Approximate values from a learned model for real and hypothetical materials.

formula & theory & remark & work of separation [J/m²] \\
\hline
PdCoO2(0001) [R-3m] with a LaMg2(100) [Fd-3m] overlayer, coincidence cell 2 & ML-r²SCAN+rVV10 & this method failed a lab check & 4.99 \\
CaTiO3(010) [Pnma] with a BiNbO4(010) [Pnna] overlayer & ML-r²SCAN+rVV10 & this method failed a lab check & 1.27 \\
Cu2GeSe3(010) [Cc] with a ScSb(100) [Fm-3m] overlayer & ML-r²SCAN+rVV10 & this method failed a lab check & 0.73 \\
TiO2(101) [I4_1/amd] with a MoO2(10-1) [P2_1/c] overlayer & ML-r²SCAN+rVV10 & this method failed a lab check & 1.14 \\
Ag2ZnSiO4(010) [Pc] with a Ca3VN3(100) [Cmcm] overlayer & ML-r²SCAN+rVV10 & this method failed a lab check & 2.04 \\
La2SiO5(10-1) [P2_1/c] with a Zr2Si(001) [I4/mcm] overlayer & ML-r²SCAN+rVV10 & this method failed a lab check & 1.55 \\
I-42d CuGaTe2(110) on C2/m SrBi2O4(100) & ML-r²SCAN+rVV10 & this method failed a lab check & 0.35 \\
NiCl2(0001) [R-3m] with a Ti2O(0001) [P-3m1] overlayer & ML-r²SCAN+rVV10 & this method failed a lab check & 1.72 \\
FeSi(100) [P2_13] with a VN(100) [Fm-3m] overlayer & ML-r²SCAN+rVV10 & this method failed a lab check & 2.83 \\
BeO(10-10) [P6_3mc] with a Li3P(0001) [P6_3/mmc] overlayer & ML-r²SCAN+rVV10 & this method failed a lab check & 0.72 \\
LaAlO3(110) [Pm-3m] with a Nb4AlC3(0001) [P6_3/mmc] overlayer & ML-r²SCAN+rVV10 & this method failed a lab check & 2.04 \\
Pm-3m CuAu3(100) on Pmn21 Cu2MgSiSe4(010) & ML-r²SCAN+rVV10 & this method failed a lab check & 1.12 \\
Fm-3m NbN(100) on I-4 BAsO4(100) & ML-r²SCAN+rVV10 & this method failed a lab check & 1.88 \\
P63mc ZnO(10-10) on Immm CsO(010), fit 3 & ML-r²SCAN+rVV10 & this method failed a lab check & 0.92 \\
Fm-3m NaCl(100) on Pm-3n Nb3Sn(111) & ML-r²SCAN+rVV10 & this method failed a lab check & 0.72 \\
P4/nmm BiOCl(001) on I-42d AgInS2(101) & ML-r²SCAN+rVV10 & this method failed a lab check & 0.21 \\